These calculated values have been blurred a little, so none is exact.

For reference, the approximate r2SCAN migration barrier (along [0 1 0]) for Cl migration by the interstitial mechanism in Al2O3 (C2/m, θ-phase, charge -1) is about 0.7 eV.
Based on approximate HSE06, the migration barrier (in all three dimensions) for S$_{\mathrm{i}}$ diffusion in germania (P3$_1$21, α-quartz, charge state +2) is estimated at 1.56 eV.
For H$_{\mathrm{i}}$ diffusion in zinc(II) selenide (charge state +1), the migration barrier (in all three dimensions) at the approximate HSE06 level of theory is 0.67 eV.
The table lists the approximate r2SCAN migration barrier (in all three dimensions) for Ti$_{\mathrm{i}}$ diffusion in cadmium telluride (charge state +1, unpaired electrons: 3) (remark: The search reached its limit of time before it had tried every likely hop, so a lower path is likelier than usual) as 1.1 eV.
The migration barrier (along [0 1 0]) for Pt$_{\mathrm{i}}$ diffusion in aluminum oxide (C2/m, θ-phase, charge state +2), according to approximate HSE06, is about 1.20 eV.
What does approximate HSE06 give for the migration barrier (in all three dimensions) of As$_{\mathrm{i}}$ diffusion in zinc sulphide (F$\bar{4}$3m, zinc-blende, charge state -1)? 0.47 eV.
This section concerns N$_{\mathrm{i}}$ diffusion in magnesia (charge state +1, unpaired electrons: 2), whose migration barrier (in all three dimensions) in approximate HSE06 is about 3.14 eV.
The approximate HSE06 number for the migration barrier (within the (0 0 1) plane) of N-vacancy-assisted migration of N-site O in boron nitride (P6$_3$/mmc, hexagonal, charge state +2) (remark: The guest and the vacancy have formal charges of one sign, so they may repel, and be kept together only by the definition; At the highest saddle the closed shell isn't the lowest electronic state) is 6.3 eV.
Modelling Ge-vacancy-assisted migration of Ge-site O in germanium (charge state 0) (remark: At the lowest form or the saddle a carrier is only weakly bound, and spreads over much of the supercell) with approximate r2SCAN, one finds that the migration barrier (in all three dimensions) is about 1.05 eV.
